Estimates from a network trained on simulations for materials that may not exist (not calculations).

ML-r2SCAN meta-GGA run on Sr₃KSbO₆ (#167) finished: maximum polar LO phonon wavenumber = 610 cm-1
ML-r2SCAN+rVV10 and r2SCAN run on IrSmSe₃ (#62) finished: maximum polar LO phonon wavenumber = 243 cm-1
ML-r2SCAN+U and HSE06 run on Dy₂CaMo₂O₁₄Te₂ (#2) finished: maximum polar LO phonon wavenumber = 974 cm-1
ML-PBEsol+U run on Mo₅Co₂Nb₃Sr₄O₂₄ (#109) finished: maximum polar LO phonon wavenumber = 846 cm-1
ML-r2SCAN and PBEsol+U run on Sc₂₀Si₅Se₂₄S₁₆ (#12) finished: maximum polar LO phonon wavenumber = 539 cm-1
ML-r2SCAN meta-GGA run on wurtz-stannite CdLi₂GeO₄ finished: maximum polar LO phonon wavenumber = 792 cm-1
ML-r2SCAN and r2SCAN+rVV10 run on Sr₂SiSe₂S₂ (#11) finished: maximum polar LO phonon wavenumber = 544 cm-1
ML-r2SCAN+U and HSE06 run on Cr₂Li₂BaO₈ (#142) finished: maximum polar LO phonon wavenumber = 1009 cm-1
ML-r2SCAN and r2SCAN+rVV10 run on C₄H₉NO (#15) finished: maximum polar LO phonon wavenumber = 3323 cm-1
ML-r2SCAN meta-GGA run on YNaRb₂Se₃ (#63) finished: maximum polar LO phonon wavenumber = 257 cm-1
ML-r2SCAN and r2SCAN+rVV10 run on K3Rb2Li5Te10 (R3) finished: maximum polar LO phonon wavenumber = 336 cm-1
ML-r2SCAN and r2SCAN+rVV10 run on AcTlTe₂ (#225) finished: maximum polar LO phonon wavenumber = 133 cm-1